Surrogate-model predictions

Crystal & Symmetry & System & Method & Result \\
\hline
CuAu-type In0.5Ga0.5As & - & gallium-on-arsenic antisite defect adjacent to a molybdenum-on-gallium substitution, ordered alloy structure & surrogate HSE & binding energy (positive if they attract) (Ga_As(-2) + Mo_Ga(+1) → Ga_As–Mo_Ga(-1)) 1.14 eV \\
C & Fd-3m & Na on C's site next to a vacancy of C & estimated HSE & binding energy (positive if they attract) (Na_C(+1) + v_C(0) → Na_C–v_C(+1)) 9.04 eV \\